## SnGeO (Ama2)
ML-HSE06 results
predicted bandgap energy: 0.0 eV

## Si0.03125Ge0.96875/Si0.8125Ge0.1875 heterojunction on a (001) GaAs0.75P0.25 substrate
ML-HSE06 with spin–orbit coupling results
remark: this method failed a lab check
CBM of the second layer relative to the first layer: -0.6 eV

## tin niobium oxide Sn2Nb2O7 (P1)
ML-r2SCAN results
low-frequency dielectric constant: 57

## Te3N4 (P-43m)
ML-r2SCAN, quasi-harmonic to first order results
αV/3 at room temperature (r2SCAN): 15 ×10⁻⁶ K⁻¹

## SnHgAg2Se3S (Pm)
ML-HSE06 with spin-orbit coupling where it matters, averaged at 300 K, over all directions results
HSE06 mean hole effective mass mh*: 0.6 mₑ

## Bi2SiTe (R-3m), neutral Te monovacancy, Te-rich
ML-r2SCAN+rVV10 results
E_form: 1.5 eV

## HfRh3 on Si(001), with segregated Bi
ML-r2SCAN results
interfacial energy per unit area (γ_int): -0.5 J/m2

## SnZn2Na4GeS8 (P1), Br-on-Na substitution, in the growth that favours it most
ML-r2SCAN with HSE06 band edges results
remark: further charges may be stable
energy of defect formation with the Fermi level at the gap centre: 1.5 eV